Surrogate-model predictions

CoGe(100) [C2/m] grown on Rh(111) [Fm-3m] by ML-estimated r²SCAN+rVV10 → work of separation 3.87 J/m²
CdCl2(0001) [R-3m] grown on YPtSb(110) [F-43m] by ML-estimated r²SCAN+rVV10 → work of separation 0.45 J/m²
Pd(110) [Fm-3m] grown on ZrNi3(10-10) [P63/mmc] by ML-estimated r²SCAN+rVV10 → work of separation 4.34 J/m²
Pd2Si(0001) [P-62m] grown on V2AlC(0001) [P63/mmc] by ML-estimated r²SCAN+rVV10 → work of separation 4.05 J/m²
YIr2(110) [Fd-3m] grown on SrO(100) [Fm-3m] by ML-estimated r²SCAN+rVV10 (remark: this method failed a lab check: work of separation) → work of separation 1.56 J/m²
I4/mmm Mn2Au(001) on F-43m BP(110) by ML-estimated r²SCAN+rVV10 (remark: this method failed a lab check: work of separation) → work of separation 2.63 J/m²
NbGa3(112) [I4/mmm] grown on NiSi3P4(102) [I-42m] by ML-estimated r²SCAN+rVV10 (remark: this method failed a lab check: work of separation) → work of separation 1.6 J/m²
Ti3AlC(100) [Pm-3m] grown on Yb(110) [Fm-3m] by ML-estimated r²SCAN+rVV10 → work of separation 1.73 J/m²
TaN(10-10) [P-62m] grown on ScB2(11-20) [P6/mmm] by ML-estimated r²SCAN+rVV10 → work of separation 5.47 J/m²
ScB12(100) [Fm-3m] grown on LaBi(100) [Fm-3m] by ML-estimated r²SCAN+rVV10 → work of separation 1.6 J/m²
Cr2O3(0001) [R-3c] grown on Rb2O(111) [Fm-3m] by ML-estimated r²SCAN+rVV10 → work of separation 2.21 J/m²
Ir2P(111) [Fm-3m] grown on AgInTe2(001) [I-42d] by ML-estimated r²SCAN+rVV10 (remark: this method failed a lab check: work of separation) → work of separation 1.88 J/m²